Machine-learning estimates, not calculations

Compound; Theory; Remark; Work of separation W_sep [J/m2]
film of CrI₃(0001) on CaZn₂As₂(0001); estimated r2SCAN+rVV10; -; 0.38
interface between Ca(111) and zircon-type ZrSiO₄(101); estimated r2SCAN+rVV10; this method failed a lab check: a work of adhesion's change between two substrates; 1.66
film of Ba₃MgNb₂O₉(011̄1) on PtP₂(100); estimated r2SCAN+rVV10; -; 1.17
interface between Sr(111) and molybdenum disilicide-type MoSi₂(101); estimated r2SCAN+rVV10; this method has passed no lab check, and failed one on pairs that react; 2.12
film of NdMg₂(111) on HgI₂(001); estimated r2SCAN+rVV10; this method failed a lab check: work of separation; 1.78
Fm-3m PtSn2(111) on Pnma BaCO3(100); estimated r2SCAN+rVV10; this method failed a lab check: work of separation; 0.44
film of Cu₂ZnSiS₄(010) on Cs₂HgO₂(110); estimated r2SCAN+rVV10; -; 0.36
film of YGa₂(101̄1) on Tm(0001); estimated r2SCAN+rVV10; -; 2.56
Pm-3m LaPd3(100) on F-43m AlSb(110); estimated r2SCAN+rVV10; this method failed a lab check: work of separation; 2.56
film of Bi₂Ru₂O₇(111) on CaAgAs(101̄0); estimated r2SCAN+rVV10; this method failed a lab check: work of separation; 1.78
Fm-3m NdTe(100) on Fm-3m ScSb(100); estimated r2SCAN+rVV10; -; 0.84
film of MgB₇(010) on cubic CdS(110); estimated r2SCAN+rVV10; -; 2.39
film of Hf(0001) on Ta₂C(0001); estimated r2SCAN+rVV10; -; 5.3
Fm-3m ThP(100) on Pm-3m TaIr3(100); estimated r2SCAN+rVV10; -; 3.7
interface between Ag(001) and Fe2P-type Pd₂Si(0001); estimated r2SCAN+rVV10; this method has passed no lab check, and failed one on pairs that react; 2.32
film of Li(100) on TbZn(100); estimated r2SCAN+rVV10; -; 1.77